Machine-learning estimates, not calculations

We ran estimated r²SCAN+rVV10 on sodium (100) (Im$\bar{3}$m) with a palladium diantimonide (100) (Pa$\bar{3}$) overlayer and found that its work of separation per unit area is 1.1 J m⁻².
We ran estimated r²SCAN+rVV10 on lutetium pyrosilicate (010) (C2/m) with a sodium oxide (111) (Fm$\bar{3}$m) overlayer and found that its work of separation per unit area is 1.5 J m⁻².
When sodium bromide (100) (Fm$\bar{3}$m) with a thorium (100) (Fm$\bar{3}$m) overlayer is calculated with estimated r²SCAN+rVV10 (remark: this method failed a lab check: work of separation), the work of separation per unit area is 0.3 J m⁻².
When cobalt (100) (Fm$\bar{3}$m) with a titanium carbide (100) (Fm$\bar{3}$m) overlayer is calculated with estimated r²SCAN+rVV10, the work of separation per unit area is 3.5 J m⁻².
We ran estimated r²SCAN+rVV10 on chromium nitride (100) (Fm$\bar{3}$m) with a KSmS$_{2}$ (0001) (R$\bar{3}$m) overlayer and found that its work of separation per unit area is 0.3 J m⁻².
We ran estimated r²SCAN+rVV10 on calcium oxide (100) (Fm$\bar{3}$m) with a sodium chloride (100) (Fm$\bar{3}$m) overlayer and found that its work of separation per unit area is 0.3 J m⁻².
When P63/mmc Ru(10-10) on P6/mmm YCu5(10-10) is calculated with estimated r²SCAN+rVV10, the work of separation per unit area is 3.8 J m⁻².
When tantalum triselenide (10$\bar{1}$) (P2$_{1}$/m) with a titanium (10$\bar{1}$1) (P6$_{3}$/mmc) overlayer is calculated with estimated r²SCAN+rVV10, the work of separation per unit area is 2.8 J m⁻².
We ran estimated r²SCAN+rVV10 on antimony selenide (101) (Pnma) with a zirconium silicon selenide (001) (P4/nmm) overlayer (remark: this method failed a lab check: work of separation) and found that its work of separation per unit area is 0.2 J m⁻².
We ran estimated r²SCAN+rVV10 on LaPb$_{3}$ (111) (Pm$\bar{3}$m) with a Pt$_{2}$Ge$_{3}$ (100) (Pnma) overlayer and found that its work of separation per unit area is 2.2 J m⁻².
When C2/m SrBi2O4(100) on Cc Cu2SiS3(010) is calculated with estimated r²SCAN+rVV10, the work of separation per unit area is 0.3 J m⁻².
When gallium fluoride (01$\bar{1}$2) (R$\bar{3}$c) with a beryllium fluoride (10$\bar{1}$0) (P3$_{1}$21) overlayer is calculated with estimated r²SCAN+rVV10, the work of separation per unit area is 1.9 J m⁻².
When yttrium monosilicide (010) (Cmcm) with a Co$_{2}$FeAl (110) (Fm$\bar{3}$m) overlayer is calculated with estimated r²SCAN+rVV10, the work of separation per unit area is 2.5 J m⁻².
We ran estimated r²SCAN+rVV10 on P213 CoSi(100) on P-62m TaN(10-10) and found that its work of separation per unit area is 3.5 J m⁻².
We ran estimated r²SCAN+rVV10 on molybdenum diselenide (0001) (P6$_{3}$/mmc) with a copper(II) sulfide (0001) (P6$_{3}$/mmc) overlayer (remark: this method failed a lab check: work of separation) and found that its work of separation per unit area is 0.5 J m⁻².
When Fm-3m Rh(100) on I-42m Cu2WS4(001) is calculated with estimated r²SCAN+rVV10 (remark: this method failed a lab check: work of separation), the work of separation per unit area is 2.2 J m⁻².
We ran estimated r²SCAN+rVV10 on LaCu$_{2}$ (0001) (P6/mmm) with a ScRh$_{3}$ (111) (Pm$\bar{3}$m) overlayer and found that its work of separation per unit area is 3.3 J m⁻².
We ran estimated r²SCAN+rVV10 on titanium diantimonide (110) (I4/mcm) with a chromium monoboride (021) (Cmcm) overlayer and found that its work of separation per unit area is 3.6 J m⁻².
When zinc selenide (110) (F$\bar{4}$3m) with a Zr$_{5}$Si$_{3}$ (10$\bar{1}$0) (P6$_{3}$/mcm) overlayer is calculated with estimated r²SCAN+rVV10 (remark: this method failed a lab check: work of separation), the work of separation per unit area is 2.2 J m⁻².
When ytterbium (100) (Fm$\bar{3}$m) with a MgPd (111) (Pm$\bar{3}$m) overlayer is calculated with estimated r²SCAN+rVV10, the work of separation per unit area is 2.8 J m⁻².
We ran estimated r²SCAN+rVV10 on Ca$_{3}$BN$_{3}$ (110) (P4/mmm) with a Hf$_{2}$N$_{2}$S (0001) (P$\bar{3}$m1) overlayer and found that its work of separation per unit area is 1.5 J m⁻².
When Cu$_{2}$SnTe$_{3}$ (101) (Imm2) with a tungsten disilicide (110) (I4/mmm) overlayer is calculated with estimated r²SCAN+rVV10, the work of separation per unit area is 1.7 J m⁻².
When tantalum oxynitride (100) (P2$_{1}$/c) with a CsCuO (100) (Cmcm) overlayer is calculated with estimated r²SCAN+rVV10, the work of separation per unit area is 0.7 J m⁻².
We ran estimated r²SCAN+rVV10 on germanium dioxide (10$\bar{1}$1) (P3$_{1}$21) with a potassium auride oxide (100) (Pm$\bar{3}$m) overlayer and found that its work of separation per unit area is 1.1 J m⁻².